compound & space group & theory & resistivity–mean free path product along the best axis [×10⁻¹⁶ Ω m²] \\
\hline
CoVS$_{4}$ & P2/m, no. 10 & ML-r2SCAN+rVV10 & 22 \\
Ta4AlC2P & P-6m2 & ML-r²SCAN & 11 \\
Ba3Fe2Pd2 & Cmmm & ML-r²SCAN & 26 \\
Ca$_{5}$In$_{3}$Ni$_{2}$Os$_{4}$ & Immm, no. 71 & ML-r²SCAN & 13 \\
Hf$_{6}$CuSb$_{2}$ & P$\bar{6}$2m, no. 189 & ML-r²SCAN & 8 \\
PtYGa$_{4}$ & P2$_{1}$/m, no. 11 & ML-r²SCAN & 14 \\
LaSc4Te5 & Immm & ML-r2SCAN+rVV10 & 13 \\
Y$_{2}$RuIr$_{3}$ & P$\bar{4}$m2, no. 115 & ML-r²SCAN & 15 \\